Properties predicted by machine learning for real and hypothetical materials (not first-principles results):

ML-r2SCAN+rVV10 run on bilayer Nb₂Te (remark: this method failed a lab check) finished: interfacial work of separation = 0.520 J/m^2
ML-HSE run on Y₃MgGaSe₇ (#173), (112̄0)-oriented surface, from the bulk band edges finished: IP = 5.16 eV
ML-r²SCAN run on Y5GeTe4 (I4/m) finished: intrinsic resistivity at 300 K = 33.2 μΩ-cm
ML-r²SCAN run on Nb₃₄Te₃₉Ti₂₇ glass (remark: a learned potential made the glass) finished: static dielectric constant = 20.2
ML-RPBE run on La₁₆Zr₆Al₅Cu₇ (#123), (2 0 1)-oriented surface finished: RPBE adsorption energy of H = -0.87 eV
ML-r²SCAN run on Ca₂LuRuO₆ (#14), evaluated at temperature T = 300 K finished: lattice thermal conductivity without isotope scattering = 4.3 W m-1 K-1
ML-r²SCAN run on Ca₂Nb₂O₇ (#12), (1 1 0)-oriented surface, from the bulk band edges finished: IP = 7.49 eV
ML-r2SCAN+rVV10 run on BaF₂(111)/Fe(110) interface (remark: this method failed a lab check) finished: ideal work of separation (W_sep) = 0.64 J/m^2
ML-r2SCAN+rVV10 run on Y₃BiCo (#62) finished: predicted E_gap = 0.00 eV
ML-r²SCAN run on PbMg₈Hg₃S₁₂ (#1), temperature: 300 finished: lattice contribution to the thermal conductivity at 300 K (directional average, single isotope per element, r2SCAN + BTE) = 1.43 W m-1 K-1
ML-r²SCAN run on ZrCoGa₃ (#38) finished: plasma frequency = 2.80 eV
ML-r²SCAN run on Ba₃B₁₉N₇ (#5), (2 0 1̄)-oriented surface finished: surface formation energy = 1.36 J/m^2
an ML model of a dielectric-dependent hybrid + spin-orbit coupling run on PbGe₀.₇₅Zr₀.₂₅O₃/LaGaO₃ heterojunction (substrate: SrHf₀.₂₅Ti₀.₇₅O₃(001)) (remark: this method failed a lab check) finished: CBO (second layer relative to the first layer) = 1.72 eV
ML-r²SCAN run on ZrTaN₃ (#161) finished: predicted E_gap = 2.12 eV
ML-r²SCAN run on Ho₈Cu₂₁Ag₃As₁₆ (#12) finished: heat of formation = -0.56 eV/atom
ML-r2SCAN+U run on CoFe2(PO4)2 (P1), neutral Co vacancy, Co-rich finished: formation enthalpy = 2.38 eV
ML-r2SCAN+U run on CoSO₃ (#14) finished: valence-band hole effective mass = 8.3 m0
ML-r2SCAN+rVV10 run on VN(110)/Na(110) interface (remark: this method failed a lab check) finished: ideal work of separation (W_sep) = 1.54 J/m^2
ML-r²SCAN run on Mg₁₃N₁₅Be₅ (#8), (0 0 1)-oriented surface finished: DFT-r2SCAN adsorption energy of atomic chlorine = -1.80 eV
ML-r²SCAN run on MnPd₆In (#204) finished: plasma frequency = 4.30 eV
ML-r2SCAN+U run on SrWMnO₄ (#26) finished: modulus of elasticity in shear = 69 GPa
ML-r2SCAN+U run on Ba₃PoFe₂O₈ (#62) finished: valence-band hole effective mass = 2.53 m0
ML-r²SCAN run on Sc₅Se₂ (#15), (2 0 1̄)-oriented surface finished: electron work function = 3.32 eV
ML-r2SCAN+rVV10 run on MnNb₂Te₆ (#12), (2 0 1̄)-oriented surface finished: electron work function = 4.98 eV
ML-DD-RSH-CAM run on wadeite-type K₂TiSi₃O₉, substitutional gallium impurity at the titanium site (remark: further charges may be stable) finished: E(1+/0) - E_VBM = 1.72 eV
ML-r²SCAN run on Sr₂SiF₈ (#12) finished: predicted E_gap = 7.52 eV
ML-r²SCAN run on VNb4Se8 (P63/mmc) finished: heat of formation = -1.09 eV/atom
ML-r²SCAN run on 4H-SiC(0001̄) contacted by Hf finished: interfacial energy = -0.47 J/m^2
ML-r2SCAN0 run on NaBaP (F-43m) (remark: without LO-TO splitting) finished: highest-frequency Γ mode without LO–TO splitting = 186 cm^-1
ML-r²SCAN run on Ba₄Sc₂Zr₂O₁₁ (#123) finished: modulus of elasticity in shear = 77 GPa
ML-r2SCAN+rVV10 run on Ag₂SnGeO₄ (#166) finished: predicted E_gap = 0.00 eV
ML-r2SCAN with HSE06 band edges run on LaLuO3 (Pnma), La on Lu's site, in the growth that favours it most (remark: further charges may be stable) finished: energy of defect formation with the Fermi level at the gap centre = 0.86 eV